A fitted model's guesses for possibly hypothetical materials:

Formula	Symmetry	System	Functional	Remark	Result
YNi2P2	I4/mmm	(116) surface	ML-r²SCAN	-	WF 3.79 eV
P2O5	P212121	-	ML-r²SCAN	without LO-TO splitting	highest phonon wavenumber at q = 0 (without LO–TO splitting) 1375 cm-1